A fitted model's guesses for materials that may not exist (not simulated directly):

ML-r2SCAN meta-GGA run on Mg-doped Mo at 800 K finished: free energy of segregation to grain boundaries = -0.49 eV
ML-r2SCAN meta-GGA run on S-doped W at 600 K finished: free energy of segregation to grain boundaries = -2.93 eV
ML-r2SCAN meta-GGA run on Zn-doped Mo at 600 K finished: free energy of segregation to grain boundaries = -0.55 eV
ML-r2SCAN meta-GGA run on F-doped Al at 550 K finished: free energy of segregation to grain boundaries = -0.76 eV
ML-r2SCAN meta-GGA run on Ir in Al at 550 K finished: free energy of segregation to grain boundaries = -0.63 eV
ML-r2SCAN meta-GGA run on Si-doped Pd at 450 K finished: free energy of segregation to grain boundaries = -0.95 eV
ML-r2SCAN meta-GGA run on H-doped Ni at 450 K finished: free energy of segregation to grain boundaries = -0.31 eV
ML-r2SCAN meta-GGA run on I-doped Al at 450 K finished: free energy of segregation to grain boundaries = -1.81 eV
ML-r2SCAN meta-GGA run on C-doped Co at 500 K finished: free energy of segregation to grain boundaries = -0.68 eV
ML-r2SCAN meta-GGA run on Be-doped W at 900 K finished: free energy of segregation to grain boundaries = -1.81 eV
ML-r2SCAN meta-GGA run on Tc in Ni at 600 K finished: free energy of segregation to grain boundaries = -0.22 eV
ML-r2SCAN meta-GGA run on Li-doped Ta at 900 K finished: free energy of segregation to grain boundaries = -0.88 eV
ML-r2SCAN meta-GGA run on Te-doped Pd at 800 K finished: free energy of segregation to grain boundaries = -0.50 eV
ML-r2SCAN meta-GGA run on V-doped Mo at 750 K finished: free energy of segregation to grain boundaries = -0.02 eV
ML-r2SCAN meta-GGA run on Mn-doped Cu at 800 K finished: free energy of segregation to grain boundaries = -0.23 eV
ML-r2SCAN meta-GGA run on Mn-doped Ni at 400 K finished: free energy of segregation to grain boundaries = -0.23 eV
ML-r2SCAN meta-GGA run on Ti in Cu at 700 K finished: free energy of segregation to grain boundaries = -0.43 eV
ML-r2SCAN meta-GGA run on Cu in Ti at 550 K finished: free energy of segregation to grain boundaries = -0.40 eV
ML-r2SCAN meta-GGA run on Te-doped Cu at 700 K finished: free energy of segregation to grain boundaries = -0.93 eV
ML-r2SCAN meta-GGA run on V-doped Rh at 550 K finished: free energy of segregation to grain boundaries = -0.13 eV
ML-r2SCAN meta-GGA run on Ti-doped Cu at 500 K finished: free energy of segregation to grain boundaries = -0.45 eV
ML-r2SCAN meta-GGA run on Pb in Ag at 750 K finished: free energy of segregation to grain boundaries = -0.28 eV
ML-r2SCAN meta-GGA run on Sc-doped Ru at 550 K finished: free energy of segregation to grain boundaries = -0.57 eV
ML-r2SCAN meta-GGA run on Mn-doped Al at 550 K finished: free energy of segregation to grain boundaries = -0.10 eV